According to ML-r2SCAN+rVV10, a ferroelectric orthorhombic ZrO2(110)/tetragonal GeO2(110) junction (remark: this method failed a lab check) has a work of separation W_sep of 1.5 J/m2.
At the ML-r2SCAN+rVV10 level, a PbTe(100)/PrAlO3(0001) junction (remark: this method failed a lab check) shows a work of separation W_sep of 0.5 J/m2.
According to ML-r2SCAN+rVV10, an YAg(100)/BaS(100) junction (remark: this method failed a lab check) has a work of separation W_sep of 0.9 J/m2.
At the ML-r2SCAN+rVV10 level, an InN(10-10)/Bi2MoO6(100) junction (remark: this method failed a lab check) shows a work of separation W_sep of 1.3 J/m2.